In place of calculations or measurements, all entries below give a machine-learned model's estimate of what the named method would yield. Some random noise has been added.

At the estimated HSE06 level, the defect-defect binding energy for the nearest-neighbour configuration of the Zr interstitial and Ba occupying one Ge site in Ge (Fd-3m) (remark: all defects neutral) is about 2.2 eV.
The entry for the 1NN complex of Ti on the Si sublattice with the Zn_i defect in Si records the estimated HSE06 pair binding energy (energy of the isolated neutral defects minus that of the neutral pair) as 3.3 eV.
Using estimated HSE06, we find that the trap binding energy (last interstitial only, all species neutral, positive if trapped) for the defect in silicon made by adding a single Zn interstitial to the PV complex is about 4.9 eV.
Within estimated HSE06, the neutral-interstitial binding energy for a single Cr interstitial bound to a vacancy whose nearest neighbours include four Se in Si comes to 0.3 eV.
The value we adopt for the estimated HSE06 pair binding energy (energy of the isolated neutral defects minus that of the neutral pair) of the C interstitial paired with one vanadium atom in an interstitial position at nearest-neighbour distance in SiGe is 1.7 eV.
The estimated HSE06 result for the incremental binding energy (separate cluster and interstitial minus the combined complex, all neutral) of an interstitial Zr atom added to a vacancy decorated with three Ga on adjacent substitutional sites in Si is 2.0 eV.
Checked the estimated HSE06 pair binding energy (neutral charge states, negative if unbound) for a pair of adjacent defects in SiGe, ordered as zinc blende (the real alloy is random) comprising the Hf_i defect and As occupying one Si site and got 0.4 eV.
The table lists the estimated HSE06 pair binding energy (neutral charge states, negative if unbound) for a defect pair in Ge (Fd-3m) with the Fe interstitial next to the B_Ge substitutional defect as about 1.37 eV.
Note that the estimated HSE06 vacancy-dopant cluster binding energy (amount by which the neutral cluster lies below all its isolated neutral parts) for a vacancy with one Sb and three Be on neighbouring lattice sites in germanium is about 3.80 eV.
Estimated binding energy (energy released when two neutral defects form a neutral pair) for Ru at a site normally held by Ge paired with substitutional Ca on the Ge site at nearest-neighbour distance in SiGe (F-43m) (estimated HSE06): 0.91 eV.
Evaluating the complex binding energy (sum of the two neutral formation energies minus that of the neutral pair) for the nearest-neighbour pair of a single Bi atom replacing Si and Pd on the Si sublattice in SiGe, ordered as zinc blende (the real alloy is random) with estimated HSE06 gives 1.3 eV.
The binding energy of the added interstitial for a single Mo interstitial bound to the vacancy-centred Be4V cluster in silicon (remark: all defects neutral), according to estimated HSE06, is 2.7 eV.
For the B interstitial next to the Mo_i defect in Si (Fd-3m), the estimated HSE06 neutral-pair binding energy is 1.6 eV.
